Neural-network predictions for real and hypothetical materials

In5S (Cmmm) was studied in ML-r²SCAN, where its Im ε_inter at ħω = 1 eV equals 57.

Within ML-r²SCAN, WFe4Be2Si (I4/mcm, tetragonal) is found to have an Im ε_inter at ħω = 1 eV of 39.4.

Within ML-r²SCAN, Mn2NbGa (Fm-3m) is found to have an Im ε_inter at ħω = 1 eV of 28.3.

Within ML-r²SCAN, La4Mg6P5Pd5 (P21/m, monoclinic) is found to have an Im ε_inter at ħω = 1 eV of 13.1.

Within ML-r²SCAN, La2PdGa2 (C2/m, monoclinic) is found to have an Im ε_inter at ħω = 1 eV of 37.6.

Within ML-r²SCAN, MgTl4In4Cu (P-4m2, tetragonal) is found to have an Im ε_inter at ħω = 1 eV of 64.

Within ML-r²SCAN, Mg3Al12InFeSn2 (P4/mmm, tetragonal) is found to have an Im ε_inter at ħω = 1 eV of 67.

Rh14IrSb (P4/mmm, tetragonal) was studied in ML-r²SCAN, where its Im ε_inter at ħω = 1 eV equals 82.

Fe2RuBe2Si3 (P4/mmm, tetragonal) was studied in ML-r²SCAN, where its Im ε_inter at ħω = 1 eV equals 11.4.

Within ML-r²SCAN, Ti2Ni2Cu3 (C2/m, monoclinic) is found to have an Im ε_inter at ħω = 1 eV of 29.3.

Within ML-r²SCAN, Er2Mn35AlV28In7 (I4/mmm) is found to have an Im ε_inter at ħω = 1 eV of 31.0.

MgSc2Ti2Cu3As2 (P31m) was studied in ML-r²SCAN, where its Im ε_inter at ħω = 1 eV equals 27.2.

Ni4BS (P2/m, monoclinic) was studied in ML-r²SCAN+rVV10, where its Im ε_inter at ħω = 1 eV equals 31.9.

Within ML-r²SCAN, Cu8Ag8IrPt7 (P3m1, trigonal) is found to have an Im ε_inter at ħω = 1 eV of 42.1.

Within ML-r²SCAN, Ir2TiAl (Fm-3m) is found to have an Im ε_inter at ħω = 1 eV of 8.9.

Within ML-r²SCAN, TiCoPtAl (Pm, monoclinic) is found to have an Im ε_inter at ħω = 1 eV of 20.0.

Within ML-r²SCAN, La3Cd5 (Cmcm, orthorhombic) is found to have an Im ε_inter at ħω = 1 eV of 39.8.

Within ML-r²SCAN, La2Pt3Ga (R-3m) is found to have an Im ε_inter at ħω = 1 eV of 36.7.

Ba2PdGe (R3m, rhombohedral) was studied in ML-r²SCAN+rVV10, where its Im ε_inter at ħω = 1 eV equals 24.7.

Sc3Ga6Au2 (Im-3m, cubic) was studied in ML-r²SCAN, where its Im ε_inter at ħω = 1 eV equals 40.5.

MgPd (Pmma) was studied in ML-r²SCAN, where its Im ε_inter at ħω = 1 eV equals 16.6.

Within ML-r²SCAN+rVV10, Hf10ScUTl4Te7 (P21/m, monoclinic) is found to have an Im ε_inter at ħω = 1 eV of 22.1.

Sr3Rh3Sb2Sn (Pmm2) was studied in ML-r²SCAN, where its Im ε_inter at ħω = 1 eV equals 23.7.

Sc4RhNi2Au (R-3m, rhombohedral) was studied in ML-r²SCAN, where its Im ε_inter at ħω = 1 eV equals 16.3.